# Machine-learning estimates for possibly hypothetical materials

compound & symmetry & system & functional & surface energy [J/m2] \\
\hline
Ba₃O₆W & Cc & (010) slab & ML-r2SCAN meta-GGA & 0.71 \\
BiF₄Na & P4/mmm & (110) slab & ML-r2SCAN meta-GGA & 0.35 \\
AsBr₂La₈LuSbSc₇Se₁₂Te₈ & P1 & (100) slab & ML-r2SCAN meta-GGA & 0.55 \\
Mg₂N₃W₂ & R-3m & (01-15) slab & ML-r2SCAN meta-GGA & 1.51 \\
As₈B₁₅P₈Tl & C2 & (110) slab & ML-r2SCAN meta-GGA & 1.35 \\
LiMn₁₆O₃₂ & Pm & (103) slab & ML-r2SCAN+U & 1.05 \\
Ba₂S₄Sn & Pna2₁ & (001) slab & ML-r2SCAN+rVV10 & 0.52 \\
Li₂MgS₄Sn & Pmn2₁ & (010) slab & ML-r2SCAN meta-GGA & 0.28 \\
Ni₇O₁₆TaY₈ & C2/m & (120) slab & ML-r2SCAN meta-GGA & 1.06 \\
GeLa₇O₂₈PrSi₇ & P-1 & (12-2) slab & ML-r2SCAN meta-GGA & 0.97 \\
GeNb₁₉Sb₅Ta₅ & P2/m & (012) slab & ML-r2SCAN meta-GGA & 2.07 \\
Rh₂SnTb₂ & C2/c & (11-3) slab & ML-r2SCAN meta-GGA & 1.21 \\